# Properties predicted by machine learning for known or invented materials

When ordered Ba0.5Ca0.5Ga2O4 in No. 44 is calculated with ML-r²SCAN, the isotopically pure average lattice thermal conductivity at 300 K (r2SCAN, BTE) is 2.7 W/(m K).
We ran ML-r²SCAN on ScSb3S6 in No. 55 (temperature: 300) and found that its isotopically pure average lattice thermal conductivity at 300 K (r2SCAN, BTE) is 1.4 W/(m K).
When Cu2SnF8 in P-1 (at 300 K) is calculated with ML-r²SCAN+rVV10, the isotope-pure lattice thermal conductivity (LTC) is 2.4 W/(m K).
When Mg2CeTe3 in No. 2 (300 K) is calculated with ML-r²SCAN, the isotope-pure lattice thermal conductivity (LTC) is 1.7 W/(m K).
We ran ML-r²SCAN+U on Y4Zr3SnMo4N24 in No. 41 (300 K) and found that its isotope-pure lattice thermal conductivity (LTC) is 2.8 W/(m K).
We ran ML-r²SCAN on ordered CdSe1.5S0.5 in No. 7 (300 K) and found that its isotope-pure lattice thermal conductivity (LTC) is 1.3 W/(m K).
When LiAlIn4Te6Se2 in No. 1 (300 K) is calculated with ML-r²SCAN+rVV10, the isotope-pure lattice thermal conductivity (LTC) is 2.6 W/(m K).
When double perovskite Ba2CaMoO6 is calculated with ML-r²SCAN, the isotopically pure average lattice thermal conductivity at 300 K (r2SCAN, BTE) is 2.8 W/(m K).